Approximate values: calculated results with some random noise added.

The table lists the approximate r2SCAN metastable transition level above valence band (-1/-2) for a defect pair of H in an interstitial position and a Zr monovacancy in m-zirconium oxide as about 0.87 eV.
For vacancy-mediated Ru diffusion on the W sublattice in bcc tungsten, the approximate r2SCAN solute-vacancy binding energy (positive if they attract) is 0.49 eV.
With exchange and correlation described by approximate r2SCAN (VASP, relaxed, spin orbit: False), the shift of the electron barrier for the antimony atom replacing germanium at site 3 (atomic plane 2, 4 Si in the first coordination shell) in sample 15 of the junction between Si0.5Ge0.5 and amorphous Ti0.50(Si,Ge)0.50 is -0.5 eV.
The approximate HSE06 data give the binding energy (positive if they attract) (between neutral defects) for a defect pair of H in an interstitial position and substitutional Sb on the Si site in zinc-blende SiGe (ordered arrangement of the alloy atoms) (remark: Sb_Si–H_i(0) can rearrange into a lower defect; Sb_Si–H_i can rearrange into a lower defect) as about 2.03 eV.
At the approximate r2SCAN level, the binding energy (positive if they attract) (C_O(+6) + Zn_In(-1) → C_O–Zn_In(+5)) for a defect pair of substitutional Zn on the In site and substitutional C on the O site in c-indium sesquioxide (remark: C_O–Zn_In(+5) may not be converged; C_O(+6) may not be converged) is 3.77 eV.
According to approximate r2SCAN, the segregation energy (from the interior of Ge) for B in place of Ge or Si at the interface of Si0.5Ge0.5 on Ge(001) (1.55×10¹⁴ per cm²) (remark: the alloy is an ordered stand-in) equals 0.05 eV.
The approximate LDA (VASP, on a learned potential's structure) functional places the segregation energy per defect for a Cu Σ3(112) grain boundary with a vacancy at the loose site (2-fold supercell) at -0.01 eV.
For the transition level above valence band (0/-2) for In on Ga's site next to interstitial O in β-Ga2O3 (C2/m), the approximate HSE06 value is about 2.84 eV.
For a system consisting of Bi replacing N at the interface between In0.25Ga0.75N and the GaN(0001) substrate (at a coverage of 2.85 × 10¹⁴ atoms cm⁻²), the approximate r2SCAN segregation energy (from the interior of GaN) is -0.69 eV.
For the conduction offset (film less substrate) for R-3m Ca2Pt3O8(0001) on R-3 MgPSe3(0001), the approximate r2SCAN+rVV10 with HSE06 band edges value is about 1.17 eV.
Within the approximate r2SCAN+rVV10 with HSE06 band edges approximation, the conduction offset (film less substrate) for R3c LiNbO3(11-20) on P42/mnm TiO2(100) takes the value 0.84 eV.
Within the approximate HSE06 approximation, the migration barrier (in all three dimensions) for Au hopping between interstitial positions in bixbyite yttrium(III) oxide (-1 charge state) takes the value about 1.45 eV.
Turning to a defect pair of substitutional Zr on the Al site and substitutional Hf on the Al site in alpha-aluminium oxide, the approximate HSE06 transition level below conduction band (-1/-2) amounts to -0.09 eV.
Going by approximate r2SCAN+rVV10, the unrelaxed work of separation for monolayer Bi2Te3 on NbSe2 should be about 0.18 J/m².
Using approximate r2SCAN+rVV10 with HSE06 band edges, we find that the electron barrier from the lower sheet into the upper for a vertical PtSTe/HfSeS heterostructure of monolayers is about 0.7 eV.
For a vacancy of Be next to a vacancy of Be in wurtzite BeO (P63mc) (remark: v_Be–v_Be(+1) can rearrange into a lower defect; the host may rearrange around v_Be–v_Be(+1); v_Be–v_Be can rearrange into a lower defect), the transition level above valence band (+1/0) at the approximate HSE06 level of theory is 0.72 eV.
